# A fitted model's guesses for known or invented materials

| Crystal | Space group | Method | Result |
|---|---|---|---|
| CsNaSe | P4/nmm, no. 129 | ML-hybrid DFT (HSE06) | estimated lowest direct energy gap with spin–orbit effects 3.03 eV |
| AsFeO4 | P21/c, no. 14 | ML-DFT (r2SCAN) | vibrational contribution to the free energy at 298 K 50 meV atom⁻¹ |